Values estimated by a neural network for known or invented materials:

A neutral Fe monovacancy (V(Fe)) in FeNi (No. 221) (μ_Fe at the Fe-rich limit) was studied in ML-r2SCAN meta-GGA, where its defect formation enthalpy ΔH_f equals 1.58 eV.